Estimated by a model fitted to DFT

ML-predicted r2SCAN+rVV10 predicts that tetragonal TiSb2(110) on top of monoclinic AlNbO4(001) (remark: this method failed a lab check: work of separation) has an ideal work of separation (W_sep) of 0.4 J m-2.
ML-predicted r2SCAN+rVV10 predicts that P21/c MoO2(010) on R-3m Ti5Al2C3(0001) has an ideal work of separation (W_sep) of 4.05 J m-2.
ML-predicted r2SCAN+rVV10 gives cubic ErAs(100) on top of cubic Li2O(111) (remark: this method failed a lab check: work of separation) an ideal work of separation (W_sep) of 0.55 J m-2.
ML-predicted r2SCAN+rVV10 gives tetragonal NbRu(111) on top of tetragonal MgGeAs2(001) (remark: this method failed a lab check: work of separation) an ideal work of separation (W_sep) of 3.32 J m-2.
ML-predicted r2SCAN+rVV10 gives Ti5Si3(10−10) (Mn5Si3 structure) covered by Os(0001) (remark: this method has passed no lab check, and failed one on pairs that react) a separation work of 5.52 J m-2.
ML-predicted r2SCAN+rVV10 predicts that hexagonal V2AlC(10-10) on top of cubic V3Si(111) has an ideal work of separation (W_sep) of 3.06 J m-2.
ML-predicted r2SCAN+rVV10 gives hexagonal NiSb(0001) on top of rhombohedral YOF(0001) (remark: this method failed a lab check: work of separation) an ideal work of separation (W_sep) of 1.14 J m-2.
ML-predicted r2SCAN+rVV10 gives I-42m V3S(110) on Fm-3m BaTe(100) (remark: this method failed a lab check: work of separation) an ideal work of separation (W_sep) of 0.87 J m-2.
ML-predicted r2SCAN+rVV10 gives Fm-3m Au(110) on I4/mmm KrF2(101) (remark: this method failed a lab check: work of separation) an ideal work of separation (W_sep) of 1.51 J m-2.
ML-predicted r2SCAN+rVV10 gives cubic NiO(100) on top of cubic KF(100) an ideal work of separation (W_sep) of 0.44 J m-2.
ML-predicted r2SCAN+rVV10 gives Fd-3m C(110) on I4/mcm Ba3SiO5(112) an ideal work of separation (W_sep) of 0.53 J m-2.
ML-predicted r2SCAN+rVV10 predicts that orthorhombic LaRh(010) on top of cubic SrHg(111) has an ideal work of separation (W_sep) of 1.3 J m-2.
ML-predicted r2SCAN+rVV10 predicts that cubic ScRh3(111) on top of hexagonal MoSe2(0001) (remark: this method failed a lab check: work of separation) has an ideal work of separation (W_sep) of 1.77 J m-2.
ML-predicted r2SCAN+rVV10 gives Fm-3m TbTe(100) on P42/mnm V8N(110) an ideal work of separation (W_sep) of 2.17 J m-2.
ML-predicted r2SCAN+rVV10 gives orthorhombic SrRuO3(100) on top of tetragonal Ta3B2(110) an ideal work of separation (W_sep) of 3.47 J m-2.
ML-predicted r2SCAN+rVV10 predicts that hexagonal RhTe(10-11) on top of orthorhombic NiSi(001) has an ideal work of separation (W_sep) of 2.73 J m-2.
ML-predicted r2SCAN+rVV10 predicts that YB-terminated YB2(11−21) (aluminium diboride structure) covered by Os(0001) (remark: this method has passed no lab check, and failed one on pairs that react) has a separation work of 4.66 J m-2.
ML-predicted r2SCAN+rVV10 gives orthorhombic BaTiO3(100) on top of trigonal La2O2Se(01-11) an ideal work of separation (W_sep) of 1.49 J m-2.
ML-predicted r2SCAN+rVV10 gives I41/a CaZnF4(101) on F-43m InAs(110) an ideal work of separation (W_sep) of 0.72 J m-2.
ML-predicted r2SCAN+rVV10 gives orthorhombic WTe2(001) on top of cubic PbSe(100) (remark: this method failed a lab check: work of separation) an ideal work of separation (W_sep) of 0.33 J m-2.
ML-predicted r2SCAN+rVV10 gives Pm-3m Sc3InN(110) on Fd-3m YIr2(110) an ideal work of separation (W_sep) of 3.6 J m-2.
ML-predicted r2SCAN+rVV10 gives I4/mcm CuAl2(211) on Pm-3m HoTl(100) an ideal work of separation (W_sep) of 2.71 J m-2.
ML-predicted r2SCAN+rVV10 predicts that TaN(11-20) [P-6m2] on top of monoclinic Lu2WO6(101) (remark: this method failed a lab check: work of separation) has an ideal work of separation (W_sep) of 2.29 J m-2.
ML-predicted r2SCAN+rVV10 gives cubic PbS(100) on top of tetragonal CdSnP2(100) an ideal work of separation (W_sep) of 0.38 J m-2.